monoclinic Mg7O12Sb2 (C2/c, monoclinic) by ML-r2SCAN meta-GGA -> m_h* 5.4 m_0
SrLi2ZrS4 (I222) by ML-r2SCAN meta-GGA -> m_h* 0.82 m_0
Cd3GeCl2 (Immm) by ML-r2SCAN+rVV10 -> m_h* 0.35 m_0
Ba2GdRuO6 (Fm-3m) by ML-r2SCAN meta-GGA -> m_h* 2.41 m_0
monoclinic MnO3Ta (C2/m, monoclinic) by ML-r2SCAN, averaged at 300 K, over all directions -> avg. m_h* 5.8 m_0
monoclinic AlBO3 (P2_1, monoclinic) by an ML model of a calculation of effective masses (r2SCAN on HSE06's structure, without spin-orbit coupling) -> avg. m_h* 4.6 m_0
triclinic H15NO5SeSn12 (P-1, triclinic) by ML-r2SCAN+rVV10 -> m_h* 1.71 m_0
Ti3H8C3N2O6 (Pm-3m) by ML-r2SCAN+rVV10 -> m_h* 1.58 m_0
orthorhombic AgScSe3Sr (Pnma, orthorhombic) by ML-r2SCAN+rVV10 -> m_h* 0.68 m_0
monoclinic AsH4NSr2 (P2_1/c, monoclinic) by ML-r2SCAN+rVV10 -> m_h* 1.18 m_0
tetragonal FKO5Pa2 (P4/mmm, tetragonal) by ML-r2SCAN meta-GGA -> m_h* 1.24 m_0
orthorhombic CdCl4CsNa2 (Cmcm, orthorhombic) by ML-r2SCAN+rVV10 -> m_h* 4.5 m_0
orthorhombic Fr12Po2SSeTe2 (Pnma, orthorhombic) by ML-r2SCAN+rVV10 -> m_h* 3.5 m_0
Cu2AuV3O12 (C2/c) by ML-r2SCAN meta-GGA -> m_h* 5.2 m_0
monoclinic Cs3PaSn2Te6 (C2/m, monoclinic) by ML-r2SCAN meta-GGA -> m_h* 0.84 m_0
hexagonal NiO3Y (P6_3cm, hexagonal) by ML-r2SCAN+U -> m_h* 4.1 m_0